A fitted model's guesses for real and hypothetical materials (not first-principles results)

[ML-r²SCAN with HSE06's shift] amorphous Mo73Si27 oxide (remark: a learned potential made the glass; this method failed a lab check): estimated Tauc band gap = 4.0 eV
[ML-r²SCAN with HSE06's shift] amorphous Si0.66Al0.34O1.447N0.255 (remark: a learned potential made the glass; this method failed a lab check): estimated Tauc band gap = 6.0 eV